Estimated by a model fitted to DFT

formula	system	functional	remark	result
α-Al2O3	Ni interstitial with charge +3	ML-predicted r2SCAN	-	migration barrier 3.39 eV
polar orthorhombic HfO2	Lu atom occupying a Hf site paired with a Cu interstitial	ML-estimated HSE06	shallow levels aren't counted	transition level below conduction band (+2/+1) 5.4 eV
4H-SiC	interstitial Fe next to interstitial N	surrogate HSE06	-	complex binding energy with E_F at the valence band's top 0.41 eV